Estimates for ideal, clean interfaces

crystal	method	remark	work of separation W_sep [J m⁻²]
R-3m PtCoO2(01-12) on P63/mmc BN(0001)	surrogate r2SCAN+rVV10	this method failed a lab check: work of separation	0.4
R-3m PdCoO2(01-15) on Fm-3m Al(111)	surrogate r2SCAN+rVV10	-	3.95
Hf (0001) deposited on PbF2 (111)	surrogate r2SCAN+rVV10	this method failed a lab check: a work of adhesion's change between two substrates	2.48
Ti2AlN (10-10) [P63/mmc] deposited on CuInO2 (01-12) [R-3m]	surrogate r2SCAN+rVV10	this method failed a lab check: work of separation	1.39
Pt(111) on OsB2(110) (ruthenium diboride structure)	surrogate r2SCAN+rVV10	this method has passed no lab check, and failed one on pairs that react	4.14
Ga2S3 (010) [Cc] deposited on LaCuO2 (01-12) [R-3m]	surrogate r2SCAN+rVV10	-	0.67
YPt3 (100) [Pm-3m] deposited on ZnGeAs2 (100) [I-42d]	surrogate r2SCAN+rVV10	this method failed a lab check: work of separation	2.86
LuS (100) [Fm-3m] deposited on CdZnTe2 (100) [P-4m2] [zincblende (110)]	surrogate r2SCAN+rVV10	this method failed a lab check: work of separation	0.68